## AgCsS3Th [Cmcm, orthorhombic]
ML-DFT-r2SCAN results
αV/3 at 300 K: 17.9 ppm/K

## CeNaSSe [R3m, rhombohedral], point defect Na_i, in the growth environment that most promotes this defect
ML-r2SCAN+rVV10 with HSE06 band edges results
remark: further charges may be stable
defect formation energy at mid-gap: 0.59 eV

## AuCu on InAlP2(001)
ML-DFT-r2SCAN results
interfacial energy: 0.66 J m⁻²

## monoclinic Co2Al9 (001) deposited on orthorhombic SiS2 (010)
ML-r2SCAN+rVV10 with HSE06 band edges results
remark: this method failed a lab check
n-type barrier height: 1.19 eV

## Bi(0001) on NbSi2(11−21) (C40 structure)
ML-r2SCAN+rVV10 results
remark: this method failed a lab check
interfacial work of separation: 1.00 J m⁻²

## F6WZr [I4/mmm, tetragonal], neutral point defect v_W, at the W-rich extreme
ML-r2SCAN+U results
formation enthalpy: 0.19 eV

## In0.1875Ga0.8125As0.625Sb0.375/InGaAs (In content 25%) on InP(001)
ML-HSE06 + spin-orbit coupling results
remark: this method failed a lab check
band offset CBM(In0.25Ga0.75As) − CBM(In0.1875Ga0.8125As0.625Sb0.375): -0.21 eV

## EuSi2/CdS (0001) stack
ML-DFT-r2SCAN results
interfacial energy: -1.36 J m⁻²

## Fe3PTe3 [Pmn2_1, orthorhombic]
ML-r2SCAN+rVV10 results
predicted Eg: 0.00 eV

## MgS0.8125Te0.1875/In0.4375Al0.5625As0.25Sb0.75 on InP(001)
ML-HSE06 + spin-orbit coupling results
remark: this method failed a lab check
band offset VBM(MgS0.8125Te0.1875) − VBM(In0.4375Al0.5625As0.25Sb0.75): -2.04 eV

## ScAg/AlGaN2 (10-10) stack
ML-r2SCAN with HSE06 band edges results
remark: this method failed a lab check
n-type barrier height: 1.42 eV

## Mn4Ga3Sn [P4/mmm], (001) surface
ML-DFT-r2SCAN results
energy of chlorine adsorption with the regularized-restored SCAN (r²SCAN) functional: -1.33 eV

## (10-17)-oriented LiLuS4Zn2 surface [R3m, rhombohedral]
ML-r2SCAN+rVV10 results
surface energy per unit area: 0.73 J m⁻²

## (11-20)-oriented BaBe2N4W surface [P31c, trigonal], from the bulk band edges
ML-DFT-r2SCAN results
VBM depth below vacuum: 4.62 eV

## AlClMoO4 [C2/m, monoclinic]
ML-DFT-r2SCAN results
predicted Eg: 3.39 eV

## Co (0001)/LaInO3 (010) interface
ML-r2SCAN+rVV10 results
remark: this method failed a lab check
interfacial work of separation: 2.35 J m⁻²